Compound & Space group & Case & Functional & γ$_{surf}$ [J/m²] \\
\hline
Sc$_2$Ni$_3$Al$_9$ & Cmcm & (310) surface & ML-r2SCAN & 1.71 \\
ScGa$_4$Al$_4$ & I4/mmm & (213) surface & ML-r2SCAN & 0.86 \\
Ta2Cr3C2 & I4/mmm & (001) surface & ML-r2SCAN & 2.21 \\
Sc$_3$MgIr$_4$ & Im$\bar{3}$m & (321) surface & ML-r2SCAN & 2.33 \\
NaRb$_2$TlAt$_4$ & R$\bar{3}$m & (11$\bar{2}$0) surface & ML-r²SCAN+rVV10 & 0.22 \\
CoZn & Pm$\bar{3}$m & (221) surface & ML-LDA & 2.21 \\
Sc$_2$In$_3$Al$_3$Te$_{12}$ & P312 & (20$\bar{2}$1) surface & ML-r2SCAN & 0.32 \\
Cs$_2$Ba$_3$Bi$_4$ & Pnma & (101) surface & ML-r²SCAN+rVV10 & 0.45 \\